Values estimated by a neural network for materials that may not exist

[ML-r²SCAN+rVV10] amorphous Si58Ge23Al19 oxide (remark: a learned potential made the glass): formation energy = -2.69 eV/atom
[ML-r²SCAN+rVV10] (010) RbAg2PSe3S surface [Amm2, No. 38]: ionization energy = 4.86 eV
[ML-r²SCAN] Mg2AgAu [Fm-3m]: formation energy = -0.43 eV/atom
[ML-r²SCAN with HSE06 band edges] TlCa(NO2)3 [R3, No. 146], V_O center (remark: further charges may be stable): transition level above valence band (+1/0) = 1.57 eV
[ML-HSE06 with spin-orbit coupling where it matters, over all directions] ZnSnN2 [Pmc21]: mean electron effective mass = 0.112 m_e
[ML-r²SCAN] Ca3Sc2O7 [I4/mmm, No. 139]: formation energy = -3.07 eV/atom
[ML-LDA] PrRhZn [Pnma], (001) surface: work function = 3.35 eV
[ML-r²SCAN] sodium hexafluorostannate (Na2SnF6) [P4_2/mnm, No. 136]: electronic permittivity = 1.89